Machine-learning estimates, not calculations

estimated HSE06 gives the Cr–Ni complex (Cr$_{i}$–Ni$_{i}$) in Si a pairing energy (positive if bound) for Cr$_{i}^{+}$ + Ni$_{i}^{0}$ → (Cr$_{i}$–Ni$_{i}$)$^{+}$ of 0.22 eV.
estimated HSE06 gives the Co–O complex (Co$_{C}$–O$_{i}$) in beta-CSi a pairing energy (positive if bound) for Co$_{C}^{3+}$ + O$_{i}^{0}$ → (Co$_{C}$–O$_{i}$)$^{3+}$ of 0.89 eV.
estimated HSE06 gives the In–S complex (In$_{C}$–S$_{C}$) in diamond (C) a pairing energy (positive if bound) for neutral pair from neutral constituents of 3.8 eV.
ML-estimated HSE06 predicts that Sr on Si's site next to interstitial Be in α-quartz SiO2 (space group P3221) has a pairing energy (positive if bound) for Fermi level at the conduction band minimum of 1.11 eV.
estimated HSE06 gives the Cd–Ge complex (Cd$_{Zr}$–Ge$_{Zr}$) in monoclinic O$_{2}$Zr a pairing energy (positive if bound) for Cd$_{Zr}^{0}$ + Ge$_{Zr}^{+}$ → (Cd$_{Zr}$–Ge$_{Zr}$)$^{+}$ of 0.61 eV.
surrogate HSE06 gives the Se–F complex (Se$_{N}$–F$_{i}$) in GaN a pairing energy (positive if bound) for neutral pair from neutral constituents of 3.19 eV.
ML-estimated HSE06 gives C on Zn's site next to interstitial Mn in wurtzite ZnO (space group P63mc) a pairing energy (positive if bound) for C$_{Zn}^{2+}$ + Mn$_{i}^{3+}$ → (C$_{Zn}$–Mn$_{i}$)$^{5+}$ of -0.74 eV.
estimated HSE06 gives the I–Y complex (I$_{O}$–Y$_{Hf}$) in ferroelectric orthorhombic HfO$_{2}$ a pairing energy (positive if bound) for I$_{O}^{3+}$ + Y$_{Hf}^{+}$ → (I$_{O}$–Y$_{Hf}$)$^{4+}$ of 1.27 eV.
ML-HSE06 gives the Sc–Na complex (Sc$_{Sn}$–Na$_{i}$) in alpha-OSn a pairing energy (positive if bound) for Sc$_{Sn}^{-}$ + Na$_{i}^{+}$ → (Sc$_{Sn}$–Na$_{i}$)$^{0}$ of 0.4 eV.
ML-HSE06 gives the Mg–Si complex (Mg$_{Zn}$–Si$_{In}$) in GaInO$_{4}$Zn (space group P2/m, #10) (alloy in an ordered configuration) a pairing energy (positive if bound) for Fermi level at the conduction band minimum of 0.08 eV.
ML-estimated HSE06 predicts that the Ge–Ni complex (Ge$_{Al}$–Ni$_{i}$) in α-Al$_{2}$O$_{3}$ (space group R-3c, #167) has a pairing energy (positive if bound) for Ge$_{Al}^{+}$ + Ni$_{i}^{0}$ → (Ge$_{Al}$–Ni$_{i}$)$^{+}$ of 0.57 eV.
ML-HSE06 predicts that the Y–Ni complex (Y$_{Ce}$–Ni$_{i}$) in cubic CeO$_{2}$ has a pairing energy (positive if bound) for Y$_{Ce}^{-}$ + Ni$_{i}^{0}$ → (Y$_{Ce}$–Ni$_{i}$)$^{-}$ of 0.52 eV.
ML-HSE06 predicts that the Al–Ge complex (Al$_{Hf}$–Ge$_{Hf}$) in HfO$_{4}$Si (space group I4$_{1}$/amd, #141) has a pairing energy (positive if bound) for Al$_{Hf}^{-}$ + Ge$_{Hf}^{2-}$ → (Al$_{Hf}$–Ge$_{Hf}$)$^{3-}$ of -0.31 eV.
ML-HSE06 predicts that the P–H complex (P$_{N}$–H$_{i}$) in β-N$_{4}$Si$_{3}$ has a pairing energy (positive if bound) for P$_{N}^{0}$ + H$_{i}^{+}$ → (P$_{N}$–H$_{i}$)$^{+}$ of 0.4 eV.
ML-estimated HSE06 gives the Fe–Y complex (Fe$_{Ge}$–Y$_{Ge}$) in alpha-quartz GeO$_{2}$ (space group P3$_{1}$21, #152) a pairing energy (positive if bound) for Fermi level at the conduction band minimum of -0.56 eV.
surrogate HSE06 predicts that the Br–Ga complex (Br$_{O}$–Ga$_{In}$) in c-In$_{2}$O$_{3}$ has a pairing energy (positive if bound) for Br$_{O}^{3+}$ + Ga$_{In}^{0}$ → (Br$_{O}$–Ga$_{In}$)$^{3+}$ of 0.66 eV.
ML-HSE06 predicts that the Sn–Te complex (Sn$_{Ge}$–Te$_{Ge}$) in Ge has a pairing energy (positive if bound) for Fermi level at the valence band maximum of 0.06 eV.
ML-estimated HSE06 predicts that the La–H complex (La$_{Mg}$–H$_{i}$) in MgO has a pairing energy (positive if bound) for neutral pair from neutral constituents of 3.29 eV.
ML-estimated HSE06 predicts that the Li–Mn complex (Li$_{Si}$–Mn$_{Si}$) in O$_{4}$SiZr (space group I4$_{1}$/amd, #141) has a pairing energy (positive if bound) for Li$_{Si}^{+}$ + Mn$_{Si}^{2+}$ → (Li$_{Si}$–Mn$_{Si}$)$^{3+}$ of 0.08 eV.
estimated HSE06 gives Hf on In's site next to Si on In's site in zinc-blende InP (space group F-43m) a pairing energy (positive if bound) for Fermi level at the conduction band minimum of -0.3 eV.
estimated HSE06 gives N on O's site next to Re on La's site in rhombohedral LaAlO3 (space group R-3c) a pairing energy (positive if bound) for N$_{O}^{-}$ + Re$_{La}^{+}$ → (N$_{O}$–Re$_{La}$)$^{0}$ of 0.85 eV.
surrogate HSE06 predicts that the Sn–Ti complex (Sn$_{B}$–Ti$_{B}$) in zinc-blende AsB has a pairing energy (positive if bound) for Sn$_{B}^{+}$ + Ti$_{B}^{0}$ → (Sn$_{B}$–Ti$_{B}$)$^{+}$ of 0.01 eV.
surrogate HSE06 gives O on N's site next to interstitial K in h-BN (space group P63/mmc) a pairing energy (positive if bound) for O$_{N}^{+}$ + K$_{i}^{+}$ → (O$_{N}$–K$_{i}$)$^{2+}$ of -1.56 eV.
ML-estimated HSE06 gives Nb on W's site next to Ti on W's site in 2H-WSe2 (space group P63/mmc) a pairing energy (positive if bound) for Nb$_{W}^{-}$ + Ti$_{W}^{0}$ → (Nb$_{W}$–Ti$_{W}$)$^{-}$ of -0.07 eV.